# Neural-network predictions for possibly hypothetical materials (not first-principles results)

crystal & symmetry & functional & predicted band gap [eV] \\
\hline
Sr2HgTeO6 & C2/m & ML-hybrid DFT (HSE06) & 2.53 \\